Surrogate-model predictions

| formula | functional | remark | work of separation [J/m²] |
|---|---|---|---|
| Pm-3n V3Si(110) on F-43m ScPtSb(110) | estimated r2SCAN+rVV10 | this method failed a lab check: work of separation | 3.18 |
| Ba(110) on Ti5Si3(10−10) | estimated r2SCAN+rVV10 | this method has passed no lab check, and failed one on pairs that react | 1.85 |
| Ti2N(111) grown on ZrN(100) | estimated r2SCAN+rVV10 | - | 2.59 |
| KTaO3(110) grown on hexagonal Si3N4(10-10) | estimated r2SCAN+rVV10 | - | 1.73 |
| Mo3Ga(110) grown on Al(100) | estimated r2SCAN+rVV10 | - | 4.61 |
| P63/mmc ZrNi3(10-10) on Im-3m Nb(110) | estimated r2SCAN+rVV10 | - | 4.5 |
| tetragonal ZrO2(100) grown on BaI2(101) | estimated r2SCAN+rVV10 | - | 0.65 |
| TiO2(110) [P4_2/mnm] grown on ZnCl2(010) | estimated r2SCAN+rVV10 | - | 0.71 |
| P6422 TaSi2(10-10) on Fd-3m Ge(110) | estimated r2SCAN+rVV10 | this method failed a lab check: work of separation | 2.49 |
| Cu(100) grown on ScSi(001) | estimated r2SCAN+rVV10 | - | 2.74 |
| R-3c Ga2O3(0001) on Fm-3m Ar(111) | estimated r2SCAN+rVV10 | - | 0.19 |
| YNiBi(110) grown on ScPdSb(110) | estimated r2SCAN+rVV10 | - | 2.98 |